All results below come from a machine-learned surrogate that estimates what the named method would give; none is a calculation or measurement. Some random noise has been added.

For reference, the ML-estimated r2SCAN+rVV10 work of separation for an overlayer of Ag(111) on rock salt-type VN(001) with H at 1/2 monolayer coverage at the buried interface (remark: this method has passed no lab check, and failed one on pairs that react) is about 1.4 J/m².
For S at a site normally held by N with a single Li interstitial as its nearest neighbour in wurtzite GaN, we find the ML-estimated HSE06 defect-pair binding energy (all species neutral, positive for attraction) to be about 1.1 eV.
The pair binding strength (energy by which the neutral pair lies below its separate neutral constituents) that ML-estimated HSE06 assigns to Hf substituting for B next to Ta substituting for B in zinc-blende BAs is 1.9 eV.
ML-estimated HSE06 predicts the complex binding energy (sum of the two neutral formation energies minus that of the neutral pair) for one Co atom in an interstitial position with a single Bi atom replacing Te as its nearest neighbour in zinc-blende CdTe to be about 1.8 eV.
The predicted pair binding energy (neutral charge states, negative if unbound) for an extra O atom between lattice sites immediately neighbouring a single W interstitial in SiGe, ordered as zinc blende (the real alloy is random), using ML-estimated HSE06, is 0.0 eV.
Evaluating the trapping energy (energy released when the neutral cluster binds one more neutral interstitial) for an extra Fe atom between lattice sites bound to a cluster of three Zn substituted next to a vacancy in Si with ML-estimated HSE06 gives about 2.5 eV.
Applied to the Fe_i defect at the interface between Ti2AlN and Si(001) (remark: an idealized interface), ML-estimated r2SCAN gives the segregation energy (negative when the best interface site is more stable than a site inside the semiconductor) as -3.1 eV.
Q: What is the ML-estimated HSE06 pair stabilization energy (energy saved by combining two neutral defects into a neutral complex) for a defect pair in GaAs with a vacant Ga site next to Sr on the Ga sublattice? A: 1.54 eV.
As for V2O5(001) (shcherbinaite structure) coated with Cu(001), with 5.7e14 atoms/cm² of S at the boundary (remark: this method failed a lab check: a work of adhesion's change between two substrates), the relaxed film-substrate work of separation with ML-estimated r2SCAN+rVV10 comes out at 0.50 J/m2.
